Neural-network predictions for real and hypothetical materials

ML-r²SCAN+U run on (110)-oriented Cd2As2O7 surface (space group Fd-3m, cubic) finished: surface energy = 1.16 J/m2